Estimates, from a fitted model

# ML-estimated band gap energy [eV]; ML-estimated Debye temperature [K]; ML-estimated bulk modulus B [GPa]
LiP3Si2 = 2.10 500 73
AlHo3S6 = 2.99 290 78
Li6Fe0.08Pt0.92C4S6 = 2.07 280 26.8
NdInS3 = 1.64 280 76
Mg0.14TiMn0.86N2 = 1.40 650 191
Ca2NiRuO6 (Pnma) = 0.40 480 154
Al0.96Ga0.04As = 2.24 390 74
BrHgPdSe = 1.73 130 29.4
Al1.29Ga0.71O3 = 6.95 800 221
F27Hg3Na2Ni2P3 = 4.46 250 34.7
Co0.97Zr0.03O = 2.91 500 173
SrIr4Sn2Sb4 = 0.26 230 119
Gd2K2Sb2Te9 = 0.62 150 25.7
Ba0.92Hg0.08Se = 2.98 190 41.0
K0.6Na1.4Se = 2.67 250 23.7
Ga0.6SbIn0.4 = 0.41 240 53